Every entry in this file is a machine-learned estimate of what the listed functional would return, not a calculated or measured result. Some random noise has been added.

For RuAl(110) deposited over sulfur at a coverage of 0.75 ML on bixbyite-structured In2O3(110) (remark: not checked against measurements), ML-estimated r²SCAN gives the relaxed work of separation (cost per unit area of detaching the film, with the impurity on the more favourable face) as about 0.20 J/m².
The ML-estimated r2SCAN+rVV10 work of separation after relaxation for an overlayer of Fe(110) on B-terminated TiB2(0001) with 4.7e14 carbon atoms per square centimetre at the buried interface (remark: this method has passed no lab check, and failed one on pairs that react) is 4.26 J/m².
For an extra tungsten atom between lattice sites at the boundary between Si(100) and a film of Hf5Ge3 (remark: an idealized interface), ML-estimated r²SCAN gives the interfacial segregation energy as -2.6 eV.
[ML-estimated r²SCAN] The segregation energy per dopant atom for a single tellurium atom replacing Si at the junction of ScSi and SiGe(110) (remark: an idealized interface) is -2.9 eV.
In ML-estimated HSE06, the interstitial detachment energy (cost of moving the added interstitial far from the cluster, all species neutral) associated with the complex formed when an extra lithium atom between lattice sites joins a vacant site bordered by one Mg in substitutional positions in diamond cubic Si (Fd-3m) is 1.9 eV.
